# Estimates from a network trained on simulations for real and hypothetical materials

[ML-r2SCAN meta-GGA] La3LiSiTe7 (space group P6_3): m*_DOS (electrons) = 1.1 m_0
[ML-r2SCAN+rVV10] RbSrI3 (space group Cmcm): m*_DOS (electrons) = 0.7 m_0
[ML-r2SCAN+rVV10] Ca2MgSb2 (space group Cmc21): m*_DOS (electrons) = 0.4 m_0
[ML-r2SCAN meta-GGA] AcCeO4 (space group C2): m*_DOS (electrons) = 19 m_0
[ML-r2SCAN meta-GGA] NaZnAsO4 (space group Pnma): m*_DOS (electrons) = 0.4 m_0
[ML-r2SCAN+U] KAs2Mo3O12 (space group P-1): m*_DOS (electrons) = 7 m_0
[ML-r2SCAN meta-GGA] RbLaSnO3 (space group C2/m): m*_DOS (electrons) = 1.5 m_0
[ML-r2SCAN meta-GGA] Sr6AlN5 (space group P6_3/mcm): m*_DOS (electrons) = 0.3 m_0
[ML-r2SCAN meta-GGA] KRb2SiF8 (space group P-1): m*_DOS (electrons) = 14 m_0
[ML-r2SCAN+rVV10] Rb4IrO4 (space group P2_1/c): m*_DOS (electrons) = 16 m_0
[ML-r2SCAN meta-GGA] LaZr2B4BrO12 (space group C222_1): m*_DOS (electrons) = 11 m_0
[ML-r2SCAN+rVV10] C12H12BiCl3N2 (space group P-1): m*_DOS (electrons) = 5 m_0
[ML-r2SCAN meta-GGA] Ag3GeP7 (space group P21/m): m*_DOS (electrons) = 0.7 m_0
[ML-r2SCAN meta-GGA] La3WO6(InO3) (space group P6_3): m*_DOS (electrons) = 7 m_0
[ML-r2SCAN+U] Tl2CoF4 (space group C2/m): m*_DOS (electrons) = 0.9 m_0
[ML-r2SCAN+rVV10] Rb2AgTmBr6 (space group C2/m): m*_DOS (electrons) = 0.4 m_0